Estimated by a model fitted to DFT

film of TiAl3(101) on FeAl6(001)
functional: ML-predicted r2SCAN+rVV10
work of separation: 3.24 J m⁻²